Machine-learning estimates, not calculations

crystal  space group  case  theory  remark  result
c-indium oxide  -  (Mo_In + Mo_In) complex  ML-predicted HSE06  -  complex binding energy for Mo_In^2+ + Mo_In^3+ → (Mo_In–Mo_In)^5+ (energy cost of separating the pair) -1.89 eV
α-quartz germanium dioxide  -  (Ti_Ge + F_O) complex  estimated HSE06  shallow levels aren't counted  trap level E_t − E_v (+/−) 4.29 eV
α-quartz SiO2  P3221  C on O's site next to interstitial Cr  ML-estimated HSE06  shallow levels aren't counted  trap depth E_c − E_t (0/−) 1.85 eV
cubic diamond (carbon)  -  (N_i + S_C) complex  ML-estimated HSE06  -  complex binding energy for S_C^+ + N_i^- → (S_C–N_i)^0 (energy cost of separating the pair) 3.22 eV
SiC  F-43m  N migration by the interstitial mechanism, 3C, charge -1  ML-HSE06  -  migration barrier 2.21 eV
monoclinic zirconia  No. 14  (P_O + Al_Zr) complex  ML-estimated HSE06  shallow levels aren't counted  trap level E_t − E_v (4+/2+) 2.51 eV
yttrium oxide  No. 206  vacancy-mediated phosphorus diffusion on the oxygen sublattice, bixbyite, -1 charge state  ML-predicted HSE06  -  migration barrier 3.05 eV
CuAu-I ordered InGaAs2  -  (Sr_Ga + Ga_In) complex, ordered arrangement of the alloy atoms  estimated HSE06  shallow levels aren't counted  trap level E_t − E_v (0/−) 0.15 eV
HZO  No. 7  (N_i + Be_Zr) complex, ordered arrangement of the alloy atoms  estimated HSE06  -  complex binding energy for Be_Zr^- + N_i^2+ → (Be_Zr–N_i)^+ (energy cost of separating the pair) 3.11 eV
monoclinic hafnium oxide  -  (Ti_Hf + I_O) complex  ML-HSE06  -  complex binding energy for I_O^+ + Ti_Hf^0 → (I_O–Ti_Hf)^+ (energy cost of separating the pair) 0.97 eV
zincblende SiGe  No. 216  (Se_Si + P_Si) complex, ordered arrangement of the alloy atoms  ML-predicted HSE06  shallow levels aren't counted  trap depth E_c − E_t (3+/2+) 0.98 eV
GaAs  F-43m  Ta migration by the vacancy mechanism, zinc-blende, on Ga's site, paired with a vacancy of Ga, charge -2  surrogate HSE06  -  migration barrier 2.12 eV